Approximate values: calculated results with some random noise added.

Estimated metastable (-2/-3) charge transition level below the CBM for the C(Si) defect in β-Si3N4 (approximate HSE): about 0.48 eV.
Here the metastable (+1/0) charge transition level below the CBM for the Be(Al)-Be(Al) associate in AlN (remark: the host may rearrange around Be_Al–Be_Al(+1)) is given by approximate HSE as about 4.6 eV.
Turning to the Mg(Hf)-La(Zr) associate in ZrHfO4 (Pc, No. 7, an ordered alloy), the approximate HSE metastable (-2/-3) charge transition level below the CBM amounts to about 3.70 eV.
Here the metastable (+2/+1) charge transition level below the CBM for the V(Si)-V(O) associate in sinoite (Si2N2O) (remark: the host may rearrange around v_O–v_Si(+2); a lower state of v_O–v_Si(+2) may be missing) is given by approximate HSE as about 4.90 eV.
Estimated metastable (+6/+5) charge transition level below the CBM for N on O's site next to interstitial H in anatase TiO2 (I41/amd) (remark: N_O–H_i(+6) may not be converged) (approximate HSE): 1.36 eV.
